Machine-learning estimates, not calculations

A nearest-neighbor pair of N in place of one O atom and a Mo_Si substitution in zircon-type HfSiO4 was studied in ML-estimated HSE06 (remark: shallow levels aren't counted), where its transition level above valence band (+1/0) equals 3.98 eV.
Within ML-predicted HSE06, a complex of antimony at a magnesium site and substitutional tin on the magnesium sublattice in MgO (Fm-3m) is found to have a binding energy for all-neutral constituents of 0.57 eV.
Within ML-HSE06, I migration by the interstitial mechanism in Sc2O3 (Ia-3) (bixbyite, charge -1) is found to have a migration enthalpy of 1.56 eV.
C on La's site next to Ge on La's site in rhombohedral LaAlO3 was studied in ML-HSE06, where its binding energy (attraction positive) for C_La(+1) + Ge_La(+1) → C_La–Ge_La(+2) equals 0.94 eV.
Within ML-estimated HSE06, O on Si's site next to W on C's site in 4H-SiC is found to have a binding energy (positive if they attract) (between neutral defects) of 3.41 eV.
Within estimated HSE06, the Cl_N-Nb_Ga complex in wurtzite GaN is found to have a binding energy (positive if they attract) (Cl_N(+2) + Nb_Ga(0) → Cl_N–Nb_Ga(+2)) of 0.53 eV.
Within surrogate HSE06, C on O's site next to interstitial C in α-quartz GeO2 (P3121) is found to have a binding energy of the complex formed via C_O(+2) + C_i(+2) → C_O–C_i(+4) of -0.31 eV.
Na on Hf's site next to a vacancy of Hf in polar orthorhombic HfO2 was studied in estimated HSE06, where its binding energy (positive if they attract) (Fermi level at the host's own trapped hole's level) equals 1.12 eV.
Be on Sn's site next to Si on Sn's site in cassiterite (SnO2) was studied in ML-HSE06, where its binding energy (positive if they attract) (Be_Sn(-1) + Si_Sn(0) → Be_Sn–Si_Sn(-1)) equals 0.61 eV.
Within ML-predicted HSE06, a complex of B in place of one Be atom and interstitial C in bromellite (BeO) (remark: shallow levels aren't counted) is found to have a transition level above valence band (+2/+1) of 2.95 eV.
Within estimated HSE06, Mg at a site normally held by Zr immediately neighbouring substitutional W on the Hf site in Hf0.5Zr0.5O2 in hafnia's polar orthorhombic form, with Hf and Zr in alternate (001) planes (remark: shallow levels aren't counted) is found to have a thermodynamic charge transition level (-5/-6) from the valence band of 5.56 eV.
Within ML-HSE06, a single Hf atom replacing Zn next to the Al_In substitutional defect in InGaZnO4 (P2/m) (an ordered alloy) is found to have an energy gain upon Al_In(0) + Hf_Zn(+2) → Al_In–Hf_Zn(+2) of 0.14 eV.
The first-neighbour pair formed by substitutional Sr on the Ga site and the V_Ga defect in CuAu-I ordered InGaAs2 (P-4m2) (an ordered alloy) was studied in ML-HSE06, where its binding energy (positive if they attract) (between neutral defects) equals 1.04 eV.
Within ML-predicted HSE06, a nearest-neighbor pair of O at a S site and a Na atom occupying a Zn site in zinc-blende ZnS is found to have a complex binding energy with E_F at the valence band's top of 1.36 eV.
Within ML-HSE06, Ca on In's site next to Hf on In's site in zinc-blende InP is found to have a binding energy (positive if they attract) (Fermi level at the valence band's top) of 0.32 eV.
Hf on the Al site next to K in place of one Al atom in α-Al2O3 (R-3c) was studied in surrogate HSE06, where its binding energy (positive if they attract) (Hf_Al(+1) + K_Al(-2) → Hf_Al–K_Al(-1)) equals 1.31 eV.
Within surrogate HSE06, tin at a silicon site paired with a V_Si vacancy in alpha-quartz SiO2 is found to have a binding energy (positive if they attract) (between neutral defects) of 1.53 eV.
N atom at an interstitial site [+3] in CaF2 (Fm-3m) (fluorite-type) was studied in ML-predicted HSE06, where its diffusion barrier equals 0.97 eV.
Within surrogate HSE06, a Be atom at an interstitial site paired with a Li interstitial in bixbyite Y2O3 is found to have a binding energy with the Fermi level at mid-gap of -0.45 eV.
A nearest-neighbor pair of an extra, interstitial potassium atom and hafnium at a boron site in zinc-blende BAs was studied in estimated HSE06, where its binding energy in the neutral charge state equals 0.11 eV.
Within ML-predicted DFT-HSE06, migration of the vanadium interstitial in rhombohedral lithium tantalate (charge state +5) is found to have a migration barrier of 3.17 eV.
Mn in place of one In atom paired with an O atom at an interstitial site in bixbyite In2O3 was studied in ML-HSE06, where its complex binding energy with E_F at mid-gap equals 0.67 eV.
Within ML-HSE06, the Ag_Ga-Fe_Ga complex in β-Ga2O3 (remark: shallow levels aren't counted) is found to have a (+1/0) level measured from the valence band maximum of 0.79 eV.
Hafnium migration by the vacancy mechanism in YOF (R-3m) (rhombohedral, on Y's site, paired with a vacancy of Y, charge -2) was studied in ML-r2SCAN, where its activation energy for migration equals 3.32 eV.